# Output of a DFT surrogate for possibly hypothetical materials (not simulated directly)

ML-r2SCAN run on PbTiO4 (space group Cmmm) (remark: without LO-TO splitting) finished: highest phonon wavenumber at q = 0 (without LO–TO splitting) = 735 cm-1
ML-r2SCAN run on Ta5Tl4 (space group Pmna) (remark: without LO-TO splitting) finished: highest phonon wavenumber at q = 0 (without LO–TO splitting) = 206 cm-1
ML-r2SCAN run on ordered Sr0.5Ca0.5TiN2 (space group P4mm) (remark: without LO-TO splitting) finished: highest phonon wavenumber at q = 0 (without LO–TO splitting) = 837 cm-1
ML-r²SCAN+U run on NiZrF6 (space group Fm-3m) (remark: without LO-TO splitting) finished: highest phonon wavenumber at q = 0 (without LO–TO splitting) = 659 cm-1